Estimated by a model fitted to DFT

surrogate HSE predicts that the sulfur–phosphorus complex (S_O–P_Si) in quartz (silica) [No. 154] (remark: shallow levels aren't counted) has a double donor level (2+/+) below Ec of 7.76 eV.